{"formula": "tetragonal CaTh₄P₅", "sg": "No. 87", "xc": "ML-r2SCAN, quasi-harmonic to first order", "mean linear thermal expansion at 300 K by r2SCAN [10⁻⁶/K]": 8.2}
{"formula": "orthorhombic NiSi₃", "sg": "No. 65", "xc": "ML-r2SCAN", "mean linear thermal expansion at 300 K [ppm/K]": 7.8}
{"formula": "In2SnSe4", "sg": "Cc", "xc": "ML-r2SCAN, quasi-harmonic to first order", "mean linear thermal expansion at 300 K by r2SCAN [10⁻⁶/K]": 13.4}
{"formula": "hexagonal Nb₅P₆", "sg": "No. 193", "xc": "ML-r2SCAN", "mean linear thermal expansion at 300 K [ppm/K]": 7.6}